Machine-learning estimates, not calculations

surrogate r²SCAN+rVV10 run on hexagonal TaSi2 (10-10)/B2 TbMg (100) junction finished: ideal work of separation (W_sep) = 3.23 J/m^2
surrogate r²SCAN+rVV10 run on hexagonal MnBi (10-10)/rhombohedral CuGaO2 (01-12) junction (remark: this method failed a lab check: work of separation) finished: ideal work of separation (W_sep) = 0.72 J/m^2
surrogate r²SCAN+rVV10 run on cubic Fe4N (111)/fcc Pt (111) junction finished: ideal work of separation (W_sep) = 5.68 J/m^2
surrogate r²SCAN+rVV10 run on C2/m Nb2Se(001) on Fm-3m Mg2Sn(110) (remark: this method failed a lab check: work of separation) finished: ideal work of separation (W_sep) = 0.84 J/m^2
surrogate r²SCAN+rVV10 run on ZrSi2-type HfGe2 (010)/fcc Au (100) junction finished: ideal work of separation (W_sep) = 2.7 J/m^2
surrogate r²SCAN+rVV10 run on L12 NbRh3 (110)/orthorhombic AlInN2 (100) [wurtzite (11-20)] junction (remark: this method failed a lab check: work of separation) finished: ideal work of separation (W_sep) = 3.22 J/m^2
surrogate r²SCAN+rVV10 run on Pmmn Cu3Sn(100) on P63/mmc Os(10-11) finished: ideal work of separation (W_sep) = 4.45 J/m^2
surrogate r²SCAN+rVV10 run on Pnma Ru2Si(010) on Fm-3m ZrB12(110) finished: ideal work of separation (W_sep) = 4.93 J/m^2